Surrogate-model predictions

## hexagonal TaS2(0001) deposited on cubic NaCl(110)
estimated r2SCAN+rVV10 results
remark: this method failed a lab check: work of separation
interfacial work of separation: 0.3 J m⁻²

## orthorhombic BaAg2(011) deposited on α-Ti3SiC2(0001)
estimated r2SCAN+rVV10 results
interfacial work of separation: 2.1 J m⁻²

## Cu(111) on Al-ended Ta2AlC(0001) (211 MAX structure)
estimated r2SCAN+rVV10 results
remark: this method has passed no lab check, and failed one on pairs that react
interfacial work of separation: 3.4 J m⁻²

## fcc Pt(100) deposited on tetragonal TiAl3(101)
estimated r2SCAN+rVV10 results
interfacial work of separation: 5.3 J m⁻²

## hcp Lu(10-10) deposited on TaN(11-20) (P-6m2)
estimated r2SCAN+rVV10 results
interfacial work of separation: 3.8 J m⁻²

## palmierite-type Sr3V2O8(01-12) deposited on cubic ZnS(110)
estimated r2SCAN+rVV10 results
interfacial work of separation: 1 J m⁻²

## trigonal Ta2C(10-10) deposited on orthorhombic BeSiN2(010)
estimated r2SCAN+rVV10 results
remark: this method failed a lab check: work of separation
interfacial work of separation: 3.4 J m⁻²

## Pt3Sn(111)/Li2CO3(001) (zabuyelite structure) stack
estimated r2SCAN+rVV10 results
remark: this method failed a lab check: a work of adhesion's change between two substrates
interfacial work of separation: 0.5 J m⁻²

## R-3m KErTe2(0001) on Pnma SrCaSn(001)
estimated r2SCAN+rVV10 results
interfacial work of separation: 0.6 J m⁻²

## cubic Ir(110) deposited on CsCl-type YbIn(111)
estimated r2SCAN+rVV10 results
interfacial work of separation: 3.8 J m⁻²

## cubic Nb3Pt(110) deposited on pyrochlore Lu2Sn2O7(110)
estimated r2SCAN+rVV10 results
remark: this method failed a lab check: work of separation
interfacial work of separation: 3.2 J m⁻²

## orthorhombic Ru5Si3(100) deposited on hexagonal Tc(10-11)
estimated r2SCAN+rVV10 results
interfacial work of separation: 5.2 J m⁻²